Estimates for ideal, clean interfaces

formula & theory & remark & result \\
\hline
P4/mmm CuAu(001) on Pmmn TaNi3(010) & surrogate r²SCAN+rVV10 & - & work of separation per unit area 4.26 J m-2 \\
Pm-3n V3Sn(100) on I4/mcm Nb5Ge3(110) & surrogate r²SCAN+rVV10 & - & work of separation per unit area 4.04 J m-2 \\
I4/mmm HfH2(101) on Immm Sr2PdO3(001) & surrogate r²SCAN+rVV10 & this method failed a lab check: work of separation & work of separation per unit area 0.9 J m-2 \\
C2/m NbAs2(20-1) on P4/nmm LaOF(101) & surrogate r²SCAN+rVV10 & this method failed a lab check: work of separation & work of separation per unit area 0.8 J m-2 \\
BaPd(111) (Cmcm)/Nb2GaC(0001) (P63/mmc) & surrogate r²SCAN+rVV10 & - & work of separation per unit area 2.44 J m-2 \\
P63/mmc Zn(0001) on P42/mnm ZnF2(110) & surrogate r²SCAN+rVV10 & this method failed a lab check: work of separation & work of separation per unit area 0.58 J m-2 \\
NdHg(111) (Pm-3m)/WSi2(110) (I4/mmm) & surrogate r²SCAN+rVV10 & - & work of separation per unit area 2.61 J m-2 \\
InGaO3(0001) (P63/mmc)/CdBr2(0001) (P63mc) [4H polytype] & surrogate r²SCAN+rVV10 & - & work of separation per unit area 0.21 J m-2 \\
Mo(110) (Im-3m)/SrSb2O6(11-20) (P-31m) & surrogate r²SCAN+rVV10 & this method failed a lab check: work of separation & work of separation per unit area 3.51 J m-2 \\
Co2Si(001) (Pnma)/ZrSi2(010) (Cmcm) & surrogate r²SCAN+rVV10 & - & work of separation per unit area 4.56 J m-2 \\
Sb(0001) on GaN(10−10) (wurtzite structure) & surrogate r²SCAN+rVV10 & this method failed its lab check & interface separation energy 0.58 J m-2 \\
Cr3C(011) (Pnma)/HfW2(110) (Fd-3m) & surrogate r²SCAN+rVV10 & - & work of separation per unit area 6.74 J m-2 \\